Approximate values from a learned model for known or invented materials:

1. amorphous Si91Al9 oxynitride with 85% N: ML-r2SCAN+rVV10 (remark: a learned potential made the glass) formation energy -1.3 eV/atom
2. AgSn8W7O32 (P1, triclinic): ML-r2SCAN meta-GGA shear modulus 43 GPa
3. Mg5Sc2Tl2ZnPd8 (I4/mcm, tetragonal): ML-r2SCAN meta-GGA energy of formation -0.6 eV per atom
4. non-crystalline Al35.3Si4.8O54.5N5.4: ML-r2SCAN meta-GGA (remark: a learned potential made the glass) formation energy -2.9 eV/atom